Surrogate-model predictions for materials that may not exist

double-layer TaMnTe<sub>3</sub>
functional: ML-r2SCAN+rVV10
remark: this method failed a lab check
work of adhesion: 0.327 J/m2

bilayer 3R-HfS2
functional: ML-r2SCAN+rVV10
remark: this method failed a lab check
work of adhesion: 0.273 J/m2

bilayer TaBr2
functional: ML-r2SCAN+rVV10
remark: this method failed a lab check
work of adhesion: 0.244 J/m2

bilayer HfTeS
functional: ML-r2SCAN+rVV10
remark: this method failed a lab check
work of adhesion: 0.278 J/m2

double-layer TaNiTe<sub>2</sub>
functional: ML-r2SCAN+rVV10
remark: this method failed a lab check
work of adhesion: 0.372 J/m2

double-layer V<sub>2</sub>Ru
functional: ML-r2SCAN+rVV10
remark: this method failed a lab check
work of adhesion: 0.408 J/m2

double-layer MgBr<sub>2</sub>
functional: ML-r2SCAN+rVV10
remark: this method failed a lab check
work of adhesion: 0.175 J/m2

double-layer InOI
functional: ML-r2SCAN+rVV10
remark: this method failed a lab check
work of adhesion: 0.227 J/m2

double-layer CoBr<sub>3</sub>
functional: ML-r2SCAN+rVV10
remark: this method failed a lab check
work of adhesion: 0.224 J/m2

bilayer ZrTe5
functional: ML-r2SCAN+rVV10
remark: this method failed a lab check
work of adhesion: 0.270 J/m2

double-layer RhNiSe<sub>4</sub>
functional: ML-r2SCAN+rVV10
remark: this method failed a lab check
work of adhesion: 0.672 J/m2

bilayer MnO2
functional: ML-r2SCAN+rVV10
remark: this method failed a lab check
work of adhesion: 0.371 J/m2

2L-CuBiP<sub>2</sub>Se<sub>6</sub> (SG 148)
functional: ML-r2SCAN+rVV10
remark: this method failed a lab check
work of adhesion: 0.271 J/m2

double-layer NbS<sub>4</sub>I
functional: ML-r2SCAN+rVV10
remark: this method failed a lab check
work of adhesion: 0.250 J/m2

double-layer Ga<sub>2</sub>Se<sub>5</sub>
functional: ML-r2SCAN+rVV10
remark: this method failed a lab check
work of adhesion: 0.282 J/m2

bilayer LaGeI
functional: ML-r2SCAN+rVV10
remark: this method failed a lab check
work of adhesion: 0.230 J/m2

double-layer TaS<sub>2</sub>Cl<sub>2</sub>
functional: ML-r2SCAN+rVV10
remark: this method failed a lab check
work of adhesion: 0.228 J/m2

double-layer Ti<sub>2</sub>PSe<sub>2</sub>
functional: ML-r2SCAN+rVV10
remark: this method failed a lab check
work of adhesion: 0.374 J/m2

double-layer LuSBr
functional: ML-r2SCAN+rVV10
remark: this method failed a lab check
work of adhesion: 0.220 J/m2

double-layer Ag<sub>2</sub>BrF(H<sub>2</sub>O)
functional: ML-r2SCAN+rVV10
remark: this method failed a lab check
work of adhesion: 0.571 J/m2

double-layer YPSe<sub>3</sub>
functional: ML-r2SCAN+rVV10
remark: this method failed a lab check
work of adhesion: 0.241 J/m2

double-layer VAgP<sub>2</sub>S<sub>6</sub>
functional: ML-r2SCAN+rVV10
remark: this method failed a lab check
work of adhesion: 0.249 J/m2

bilayer MoCdSeO6
functional: ML-r2SCAN+rVV10
remark: this method failed a lab check
work of adhesion: 0.509 J/m2

double-layer Re<sub>3</sub>O<sub>4</sub>I
functional: ML-r2SCAN+rVV10
remark: this method failed a lab check
work of adhesion: 0.325 J/m2

double-layer MgB<sub>2</sub>Se<sub>6</sub>
functional: ML-r2SCAN+rVV10
remark: this method failed a lab check
work of adhesion: 0.264 J/m2

bilayer AcS3
functional: ML-r2SCAN+rVV10
remark: this method failed a lab check
work of adhesion: 0.304 J/m2

bilayer ThNI
functional: ML-r2SCAN+rVV10
remark: this method failed a lab check
work of adhesion: 0.277 J/m2

double-layer RhNiTe<sub>4</sub>
functional: ML-r2SCAN+rVV10
remark: this method failed a lab check
work of adhesion: 0.743 J/m2

double-layer PdAsSe
functional: ML-r2SCAN+rVV10
remark: this method failed a lab check
work of adhesion: 0.461 J/m2

bilayer SSeI2
functional: ML-r2SCAN+rVV10
remark: this method failed a lab check
work of adhesion: 0.235 J/m2

double-layer ZnC<sub>4</sub>H<sub>2</sub>O<sub>4</sub>(H<sub>2</sub>O)<sub>2</sub>
functional: ML-r2SCAN+rVV10
remark: this method failed a lab check
work of adhesion: 0.621 J/m2

double-layer Lu<sub>2</sub>CI<sub>2</sub>
functional: ML-r2SCAN+rVV10
remark: this method failed a lab check
work of adhesion: 0.252 J/m2